Values estimated by a neural network (not first-principles results).

We ran ML-r²SCAN on a neutral Ge vacancy in CdGeO3 in Pnma (Ge-rich) and found that its defect formation energy is 9.8 eV. We ran ML-r²SCAN on the (120) surface of Cd4BeTe5 in I-4 and found that its surface energy is 0.3 J/m². When non-crystalline silicon lanthanum calcium oxide (La/(Si+La+Ca) = 0.14, Ca/(Si+La+Ca) = 0.07) is calculated with ML-r2SCAN with HSE06's shift (remark: a learned potential made the glass; this method failed a lab check), the estimated Tauc gap is 6.6 eV. We ran ML-GGA-PBEsol on La9Zr3Sc3Ti in P-4m2 and found that its shear modulus is 20 GPa. We ran ML-r2SCAN+rVV10 on amorphous Hf44Si37Co19 oxide (remark: a learned potential made the glass) and found that its formation energy is -3.2 eV/atom. We ran an ML model of a dielectric-dependent hybrid + SOC on SrTiO3/PbHf0.25Ge0.75O3 on LSAT(001) (remark: this method failed a lab check) and found that its hole barrier from the first layer into the second is -0.6 eV. When NaInGeTeSe$_{6}$ in Cc, no. 9 is calculated with ML-r²SCAN, the electronic permittivity by r2SCAN is 8. We ran ML-r²SCAN on a neutral Tb vacancy in Tb2Mn3Ge in P63/mmc (Tb-rich) and found that its defect formation energy is 2.5 eV. We ran ML-r²SCAN on LaGa2CuSnAu2 in Cmmm and found that its bulk modulus is 95 GPa. We ran ML-r2SCAN+rVV10 on a film of Ni(001) on TaN-terminated Ta$_{2}$N($\bar{1}$2$\bar{1}$1) (remark: this method failed a lab check) and found that its work of separation is 4.6 J/m². We ran ML-r2SCAN+rVV10 on SrMg$_{2}$Bi$_{2}$(0001)/InSiTe$_{3}$(0001) (remark: this method failed a lab check) and found that its work of separation is 0.4 J/m². When Ca$_{3}$Nd$_{4}$Cu$_{11}$O$_{19}$ in C2/c, no. 15 is calculated with ML-r2SCAN+U, the shear modulus is 57 GPa.